Fe(110)/Si₂N₂O(110) (sinoite type) stack / ML-r2SCAN+rVV10 with HSE06 band edges / barrier height Φ_Bn 3.89 eV
Zn₄TeSe₂S [I4̄2m] / ML-r2SCAN meta-GGA / static dielectric constant κ 9.8
GaNbMoO₇ [P1̄] / ML-r2SCAN+rVV10 / predicted E_gap 2.88 eV
Be₉C₃N₂ [Immm] / ML-r2SCAN meta-GGA / r2SCAN-calculated ε_inf 5.94
InAs/In₀.₅₆₂₅Al₀.₄₃₇₅As₀.₆₈₇₅Sb₀.₃₁₂₅, pseudomorphic on InP(001) / ML-HSE06 + SOC (remark: this method failed a lab check) / VBO (InAs relative to In₀.₅₆₂₅Al₀.₄₃₇₅As₀.₆₈₇₅Sb₀.₃₁₂₅) -0.10 eV
Al₀.₉₃₇₅Ga₀.₀₆₂₅As₀.₃₇₅P₀.₆₂₅/Ge, pseudomorphic on Si(001) / ML-HSE06 + SOC (remark: this method failed a lab check) / CBO (Ge relative to Al₀.₉₃₇₅Ga₀.₀₆₂₅As₀.₃₇₅P₀.₆₂₅) 0.39 eV
MoNiP₈ [P3̄1c] / ML-r2SCAN meta-GGA / shear modulus μ 113 GPa
Hf2CuO6 [P42/mnm] / ML-DD-r2SCANH with spin-orbit coupling / predicted E_gap 1.49 eV
bilayer AlAs / ML-r2SCAN+rVV10 (remark: this method failed a lab check) / work of adhesion 0.303 J/m2
crystalline MoLuN2 on amorphous Al2O3 with 7 O/nm² between them / ML-r2SCAN meta-GGA (remark: a learned potential made the glass) / unrelaxed work of adhesion 3.40 J/m2
Si₀.₆₃Al₀.₃Sc₀.₀₇O₁.₈₁₅ glass / ML-r2SCAN meta-GGA (remark: a learned potential made the glass) / form. energy -3.01 eV/atom
InH₁₁Br₂N₉F₅ [P1̄] / ML-r2SCAN+rVV10 / effective mass of electrons 3.4 m_0
amorphous Si72Zr28 oxide / ML-r2SCAN meta-GGA (remark: a learned potential made the glass) / zero-frequency dielectric constant 6.49
Y8Sc7SbO24 [P-1], Sb on Y's site / ML-HSE06 hybrid DFT (remark: further charges may be stable) / (0/+1) defect level above the top of the valence band 1.24 eV
monolayer ZrS2 on IrO2(110) / ML-r2SCAN+rVV10 with HSE06 band edges (remark: this method failed a lab check) / barrier height Φ_Bn 0.86 eV
PbNiO2 [Pccm] / ML-r2SCAN+rVV10 / B_0 50.2 GPa
PtZn on a-ZrO₂ / ML-r2SCAN meta-GGA (remark: a learned potential made the glass) / unrelaxed work of adhesion 1.41 J/m2
AuV on amorphous HfSiO4 with 4.5 O/nm² between them / ML-r2SCAN meta-GGA (remark: a learned potential made the glass; this method failed a lab check) / effective work function (EWF) 4.98 eV
Ba₂CuAu₄Sn₃ [I4/mmm] / ML-r2SCAN meta-GGA / intraband plasma frequency 4.33 eV
amorphous Si82Ti7Zr6B5 oxide / ML-r2SCAN+rVV10 (remark: a learned potential made the glass) / density 2.40 g/cm³
Pb(111) on ZrC(110) (rock salt structure) / ML-r2SCAN+rVV10 (remark: this method failed a lab check) / interfacial work of separation 2.29 J/m2
Cd3In2O6 [I4/mmm], Cd and In on each other's sites, charge: 0 / ML-r2SCAN meta-GGA / antisite pair formation energy (nearby sites) 0.44 eV
LiMgBO3 [P21/c] / ML-PBE0 / predicted E_gap 7.81 eV
Ge8Se7O [P-1], Se on Ge's site, in the growth that favours it most / ML-r2SCAN+rVV10 with HSE06 band edges (remark: further charges may be stable) / defect formation enthalpy with the Fermi energy at midgap 1.94 eV